Values estimated by a neural network for possibly hypothetical materials (not calculations).

ML-DFT (r2SCAN) run on ZnHf12N7 (R-3, no. 148), (0001) facet finished: E_surf = 2.15 J/m^2